A fitted model's guesses for real and hypothetical materials.

With ML-r2SCAN, we obtain for the (101) surface of Ba2TeO5 [Pm] an ionization potential of 4.62 eV. With ML-r2SCAN, we obtain for MgRuZn6 [C2/m] a modulus of rigidity of 44.6 GPa. With ML-r2SCAN, we obtain for Fe2CuAgSe4 [I-42d] a static dielectric constant of 14.2. With ML-r2SCAN+rVV10, we obtain for Sr3SnSe4 [Pm-3m] an effective mass of a hole (m*h) of 0.122 mₑ. With ML-r2SCAN+rVV10, we obtain for the S-terminated Ti2SC(0001) (211 MAX structure)–Rh(001) interface (remark: this method failed a lab check) a work of separation (WoS) of 2.86 J/m^2. With ML-r2SCAN, we obtain for a (321) slab of K [Im-3m] a WF of 2.24 eV. Calculations on K2Zn3Ag2Cl11 [Pm] with ML-r2SCAN+rVV10 yield a predicted VBM–CBM gap of 0.04 eV. With ML-r2SCAN, we obtain for a (011) slab of ZrBe2Ir2Pt3Rh2 [Amm2] a WF of 4.82 eV.